Rough figures, taken from calculations and perturbed at random

Q: What does approximate HSE give for the Te-H pair (Te_As–H_i) in CuAu-I ordered In0.5Ga0.5As in P-4m2 (ordered alloy structure)?
A: The binding energy E_b (positive = bound) for (Te_As-H_i)•• from Te_As• + H_i• is -0.48 eV.

Task: estimate the approximate HSE result for Be on Ga's site next to Fe on Ga's site in beta-Ga2O3 in C2/m.
Answer: binding energy E_b (positive = bound) for (Be_Ga-Fe_Ga)• from Be_Ga× + Fe_Ga• 0.52 eV

Task: estimate the approximate HSE result for a vacancy of Hf next to a vacancy of O in HfSiO4 in I41/amd.
Answer: binding energy E_b (positive = bound) for neutral defects 5.89 eV

Q: What does approximate HSE give for P on Se's site next to P on Se's site in 2H-WSe2 in P63/mmc (remark: P_Se–P_Se(-2) has its parts in two layers)?
A: The binding energy E_b (positive = bound) for (P_Se-P_Se)′′ from P_Se′ + P_Se′ is 0.16 eV.